Rough figures, taken from calculations and perturbed at random

- β-Si<sub>3</sub>N<sub>4</sub>, C<sub>N</sub>–H<sub>i</sub>: approximate hybrid DFT (HSE06) trap level E<sub>t</sub> − E<sub>v</sub> (2+/0) 0.17 eV
- 4H-SiC (space group P6<sub>3</sub>mc), N<sub>C</sub>–V<sub>Si</sub>: approximate hybrid DFT (HSE06) (remark: N_C–v_Si can rearrange into a lower defect) trap level E<sub>t</sub> − E<sub>v</sub> (2-/3-) 3.23 eV
- w-AlN, Si<sub>Al</sub>–V<sub>Al</sub>: approximate hybrid DFT (HSE06) trap level E<sub>t</sub> − E<sub>v</sub> (0/-) 2.18 eV
- Si-I, Zn<sub>Si</sub>–Li<sub>i</sub>: approximate hybrid DFT (HSE06) trap level E<sub>t</sub> − E<sub>v</sub> (0/-) 0.57 eV
- monoclinic HfO<sub>2</sub>, N<sub>O</sub> center: approximate hybrid DFT (HSE06) trap level E<sub>t</sub> − E<sub>v</sub> (2+/-) 1.49 eV
- zircon-type HfSiO<sub>4</sub>, N<sub>O</sub>–Ti<sub>Hf</sub>: approximate hybrid DFT (HSE06) trap level E<sub>t</sub> − E<sub>v</sub> (0/-) 2.22 eV
- monoclinic ZrO2 (space group P21/c), Ti on Zr's site next to interstitial O: approximate hybrid DFT (HSE06) trap level E<sub>t</sub> − E<sub>v</sub> (+/0) 1.09 eV
- alpha-Al<sub>2</sub>O<sub>3</sub>, F<sub>O</sub>–V<sub>O</sub>: approximate hybrid DFT (HSE06) trap level E<sub>t</sub> − E<sub>v</sub> (3+/2+) 2.99 eV
- A-La<sub>2</sub>O<sub>3</sub>, N<sub>O</sub>–V<sub>O</sub>: approximate hybrid DFT (HSE06) (remark: the host may rearrange around N_O–v_O(+8); N_O–v_O(+8) may not be converged; N_O–v_O(+7) has rearranged away from the named sites; N_O–v_O(+7) may not be converged; a level of N_O–v_O may be missing) trap level E<sub>t</sub> − E<sub>v</sub> (8+/7+) -0.1 eV